{"compound": "LuFeTeO6", "space_group": "P-31c", "method": "ML-r²SCAN+U", "shear modulus [GPa]": 80}
{"compound": "Sc2Ir3Ga9", "space_group": "R-3m", "system": "(10-11)-oriented surface", "method": "ML-r²SCAN", "γ_surf [J m⁻²]": 1.38}
{"compound": "amorphous Ga31Si30Te27Ge12", "method": "ML-r²SCAN+rVV10", "remark": "a learned potential made the glass", "E_form [eV per atom]": -0.01}
{"compound": "KLi2Nd3Te4S2", "space_group": "C2/c", "method": "ML-HSE06", "high-frequency dielectric constant": 6.20}
{"compound": "Ag2CuO2", "space_group": "C2/m", "method": "ML-r²SCAN", "B_0 [GPa]": 98}
{"compound": "Hf5Si3/InP(110) interface", "method": "ML-r²SCAN", "interfacial energy [J m⁻²]": 0.23}
{"compound": "ScNi3", "space_group": "Pmc21", "system": "(010) surface", "method": "ML-RPBE", "ΔE_ads(CO) at the RPBE level [eV]": -1.94}
{"compound": "Sr6AgHg2AsO11", "space_group": "P2_1", "system": "temperature: 300", "method": "ML-r²SCAN", "average lattice thermal conductivity κ_L at 300 K without isotope scattering (Boltzmann transport equation, r2SCAN) [W/m·K]": 1.21}